## P4/nmm BaHBr(001) on top of Ia-3 In2O3(100)
ML-r2SCAN+rVV10 with HSE06 band edges results
ΔE_v (BaHBr relative to In2O3): 1.3 eV